# Properties predicted by machine learning for real and hypothetical materials

Task: estimate the ML-r2SCAN+rVV10 result for Nb2SiO7 (space group F222, #22).
Answer: predicted E_gap 2.87 eV